Learned estimates of DFT results for known or invented materials (not calculations).

compound & theory & remark & result \\
\hline
a-Si$_{0.52}$Ta$_{0.48}$O$_{1.52}$N$_{0.48}$ & ML-r²SCAN & a learned potential made the glass & estimated gap with tail states 2.61 eV \\
a-As$_{42}$Se$_{32}$Te$_{16}$Ge$_{10}$ & ML-HSE06 & a learned potential made the glass & estimated gap without tail states 1.80 eV \\
a-Al$_2$O$_3$-Ta$_2$O$_5$-La$_2$O$_3$ (33 mol% Ta$_2$O$_5$ and 25 mol% La$_2$O$_3$, balance Al$_2$O$_3$) & ML-HSE06 & a learned potential made the glass & estimated gap with tail states 5.19 eV \\
a-Te$_{77}$Ge$_{10}$Ga$_8$Sb$_5$ & ML-HSE06 & a learned potential made the glass & estimated gap without tail states 1.22 eV \\